Machine-learning estimates, not calculations

ML-predicted HSE06 hybrid DFT gives an interstitial vanadium atom paired with a C-on-Al substitution in corundum (aluminum oxide) a binding energy of the complex (energy released on pairing) for (C(Al)–vanadium(i))^{••} from C(Al)^{•} + vanadium(i)^{•} of 2.26 eV.
surrogate HSE06 predicts that a complex of an extra, interstitial Cu atom and a Li atom at an interstitial site in baddeleyite-type HfO2 (remark: shallow levels aren't counted) has a +2/0 charge-state transition energy above the VBM of 4.52 eV.
ML-predicted HSE06 gives an O_i interstitial beside substitutional Ga on the Zr sublattice in monoclinic ZrO2 (P21/c) a charge-conserving binding energy for Ga_Zr(0) + O_i(+2) → Ga_Zr–O_i(+2) of 1.11 eV.
ML-estimated HSE06 gives the nearest-neighbour configuration of a single C interstitial and an interstitial Ni atom in bulk hexagonal BN a reaction energy gain for C_i(-1) + Ni_i(0) → C_i–Ni_i(-1) of 2.45 eV.
ML-HSE06 gives a complex of the Al_Sn substitutional defect and one Mg atom in place of a host Sn atom at nearest-neighbour separation in rutile SnO2 (remark: shallow levels aren't counted) a thermodynamic charge transition level (-1/-2) from the valence band of 1.55 eV.
ML-HSE06 predicts that the first-neighbour pair formed by the C_N substitutional defect and an extra Cu atom between lattice sites in orthorhombic Si2N2O has a binding energy in the neutral charge state of 4.02 eV.
estimated HSE06 gives a complex of substitutional Al on the Si sublattice and substitutional Cl on the C sublattice in 4H-SiC (P63mc) (remark: shallow levels aren't counted) a thermodynamic charge transition level (+2/+1) from the valence band of 2.24 eV.
ML-predicted HSE06 predicts that one As atom in place of a host Zn atom directly beside a vacant In site in InGaZnO4 (P2/m) (an ordered alloy) has a Fermi-level-dependent binding energy at the valence band's top of 0.01 eV.